Estimates, from a fitted model

Columns: ML-estimated volume per atom [Å³/atom]; ML-estimated thermal conductivity [W m⁻¹ K⁻¹]; ML-estimated bulk modulus [GPa]; ML-estimated linear thermal expansivity [10⁻⁶ K⁻¹]
ZnSmTe2BrO6, 17.2 1.09 45 14.8
TaNiRh, 14.0 26.4 240 8.5
NiP2H20N2O12Cl2, 9.3 1.25 27 24.5
AsS2CF10, 15.2 0.80 9 32.5
Rb2Sb3, 42 0.88 15 28.0
CsLiH2WO5, 14.6 1.02 26 24.1
CuLa2NiO5, 12.3 2.82 130 13.2
Re3Nd2Ge5, 18.3 4.42 150 10.0
Pb0.5Sn0.5, 30 29.9 45 24.1
CeGa3O6, 12.4 3.71 140 8.2
H14CuC6Br4N4, 12.2 1.88 12 24.7
NbMgSr2O6, 12.6 3.34 140 9.7
Sn2La3S8Br (C2/c), 25 0.82 50 13.5
LiH4CaC6SbO5, 11.5 1.76 27 21.0
PrBaSi2Se6 (Pmc21), 27 0.62 39 13.7
FeSr3AsC3O13, 12.7 1.80 79 12.6
Ag2CuBr4, 26 0.460 22 22.6
CrLi4K2O6, 13.0 1.97 43 23.3
NiHf3, 19.3 6.8 120 8.7
Tm4Si2Se3O7, 14.8 2.49 120 9.9
Ga5TlSe7, 26 1.06 37 10.0
Na6B2Ag3P5, 21 1.52 28 25.8
Yb2La2B2TeS10, 21 0.99 60 11.4
NiH2SeO5, 10.3 3.06 54 16.9